Machine-learning estimates, not calculations

formula & functional & remark & ideal work of separation [J/m²] \\
\hline
NaCl-type TmN(100)/cubic ScN(100) stack & ML-estimated r²SCAN+rVV10 & - & 0.87 \\
tetragonal AlGaAs2(112) [zincblende (110)]/rhombohedral NaInSe2(10-14) stack & ML-estimated r²SCAN+rVV10 & - & 0.61 \\
RuAl(110) on BiOCl(001) (matlockite structure) & ML-estimated r²SCAN+rVV10 & this method failed a lab check: a work of adhesion's change between two substrates & 0.51 \\
CsCl-type PrMg(110)/tetragonal Nb3B2(100) stack & ML-estimated r²SCAN+rVV10 & - & 2.83 \\
TiN(001) deposited on Cu2O(111) (cuprite structure) & ML-estimated r²SCAN+rVV10 & this method failed a lab check: a work of adhesion's change between two substrates & 1.47 \\
Ima2 Ba2In2O5(100) on Fd-3m ZnGa2O4(100) & ML-estimated r²SCAN+rVV10 & - & 3.51 \\
Pm-3m CsAu(110) on Pnma GeS(001) & ML-estimated r²SCAN+rVV10 & - & 0.62 \\
cubic Mo3Ge(100)/MAX-phase V2GaC(0001) stack & ML-estimated r²SCAN+rVV10 & - & 4.96 \\
orthorhombic RuB2(001)/rhombohedral NaBiO3(0001) stack & ML-estimated r²SCAN+rVV10 & this method failed a lab check: work of separation & 2.55 \\
cubic antiperovskite Na3OCl(110)/B1 KI(110) stack & ML-estimated r²SCAN+rVV10 & - & 0.36 \\
tetragonal MoO2(100)/pyroxene-type BiGaO3(010) stack & ML-estimated r²SCAN+rVV10 & this method failed a lab check: work of separation & 0.58 \\
hexagonal Ti2AlC(0001)/orthorhombic BaCO3(100) stack & ML-estimated r²SCAN+rVV10 & this method failed a lab check: work of separation & 1.52 \\